Surrogate-model predictions

compound & space group & system & theory & pair binding energy (C_O²⁻ + W_Hf⁶⁻ -> (C_O-W_Hf)⁸⁻, positive = bound) [eV] \\
\hline
HfO₂ & #29 & carbon-for-oxygen substitution neighboring a tungsten-for-hafnium substitution & ML-HSE06 & -1.02 \\